Values estimated by a neural network for possibly hypothetical materials (not first-principles results)

ML-r²SCAN gives amorphous 28.2Al2O3·48.7SiO2·23.1ZrO2 (remark: a learned potential made the glass) a static dielectric constant of 8.
ML-r²SCAN gives amorphous Co57B43 oxide (remark: a learned potential made the glass) a static dielectric constant of 9.
ML-r²SCAN predicts that amorphous 88.3MgO·11.7Ga2O3 (remark: a learned potential made the glass) has a static dielectric constant of 10.
ML-r²SCAN predicts that amorphous Al0.75La0.25O0.879N0.414 (remark: a learned potential made the glass) has a static dielectric constant of 14.